# Predictions of a model fitted to DFT for possibly hypothetical materials (not simulated directly)

crystal & method & remark & density [g/cm³] \\
\hline
a-Te$_{0.66}$Si$_{0.26}$Ge$_{0.08}$O$_2$ & ML-r²SCAN+rVV10 & a learned potential made the glass & 4.76 \\
a-In$_{0.79}$Mg$_{0.13}$Sn$_{0.08}$O$_{1.475}$ & ML-r²SCAN+rVV10 & a learned potential made the glass & 6.53 \\
a-SiAlO$_x$N$_y$ (Si:Al = 51:49, O:N = 72:28) & ML-r²SCAN+rVV10 & a learned potential made the glass & 2.86 \\
amorphous Sb15Se49Zn36 & ML-r²SCAN+rVV10 & a learned potential made the glass & 5.10 \\
a-In$_{0.6}$Zn$_{0.25}$Ga$_{0.15}$O$_{1.375}$ & ML-r²SCAN+rVV10 & a learned potential made the glass & 6.40 \\
amorphous Ca96Ni4 oxide & ML-r²SCAN+rVV10 & a learned potential made the glass & 2.97 \\
a-Si$_{0.54}$Zr$_{0.35}$Ba$_{0.11}$O$_{1.89}$ & ML-r²SCAN+rVV10 & a learned potential made the glass & 3.72 \\
amorphous Ge8Ga6Te86 & ML-r²SCAN+rVV10 & a learned potential made the glass & 5.56 \\
a-AlSiO$_x$N$_y$ (Al:Si = 55:45, O:N = 23:77) & ML-r²SCAN+rVV10 & a learned potential made the glass & 3.07 \\
amorphous Al44Si43C13 oxide & ML-r²SCAN+rVV10 & a learned potential made the glass & 2.52 \\
a-Si$_{0.82}$Na$_{0.09}$B$_{0.09}$O$_{1.82}$ & ML-r²SCAN+rVV10 & a learned potential made the glass & 2.22 \\
a-Hf$_{0.68}$La$_{0.13}$Ti$_{0.13}$Nb$_{0.06}$O$_{1.965}$ & ML-r²SCAN+rVV10 & a learned potential made the glass & 8.06 \\
a-Si$_{0.38}$W$_{0.29}$Zn$_{0.22}$Ga$_{0.11}$O$_{2.015}$ & ML-r²SCAN+rVV10 & a learned potential made the glass & 4.29 \\
B$_{26}$Co$_7$Fe$_{67}$ amorphous alloy & ML-r2SCAN & a learned potential made the glass & 7.33 \\
amorphous C oxynitride with 20% N & ML-r²SCAN+rVV10 & a learned potential made the glass & 3.18 \\
amorphous As53Sn47 oxide & ML-r²SCAN+rVV10 & a learned potential made the glass & 5.15 \\